Learned estimates of DFT results for materials that may not exist (not calculations)

Cr(110)/IrO2(101) interface by ML-r²SCAN+rVV10 (remark: this method failed a lab check) => work of separation W_sep 4.5 J/m²
Li2CaPa2PdF16 (space group C2) by ML-evGW0 => predicted band gap E_g 6.3 eV
CaYAgO3 (calcium yttrium silver oxide) (space group R-3m) by ML-DFT-HSE06 => high-frequency relative permittivity 3.8
β-AlGaO3/β-In0.5Ga1.5O3 (substrate: β-Al0.5In0.5GaO3(010)) by an ML model of a dielectric-dependent hybrid + SOC (remark: this method failed a lab check) => conduction band offset E_c(β-In0.5Ga1.5O3) − E_c(β-AlGaO3) -1.4 eV
In1 O4 Sb1 (space group I4_1/a), neutral O vacancy (VO), O-rich by ML-DFT-HSE06 => formation energy 2.6 eV
BaAlTaO5 (barium aluminum tantalum oxide) (space group P-1) by ML-r²SCAN+rVV10 => formation energy from the elements -3.3 eV atom⁻¹
non-crystalline Ge25Sb30Se45 by ML-r²SCAN+D3 (remark: a learned potential made the glass) => energy of formation per atom -0.1 eV atom⁻¹
MnIr8 intermetallic (space group I4/mmm) by ML-DFT-r2SCAN => formation energy from the elements -0.1 eV atom⁻¹
Ti5Si3/GaSb(110) interface by ML-DFT-r2SCAN => interfacial energy per unit area (γ_int) 1.0 J/m²
TbZnAs (terbium zinc arsenide) (space group Pnma), (210) surface by ML-DFT-r2SCAN => E_vac − E_F 3.7 eV
C7H11KO9S (space group P-1), interchange of one C atom and one S atom, charge: 0 by ML-DFT-r2SCAN => defect formation energy E_form of a closely spaced antisite pair 2.8 eV
Sr4Te3Se (space group P-4m2), (001) surface by ML-DFT-r2SCAN => surface energy 0.3 J/m²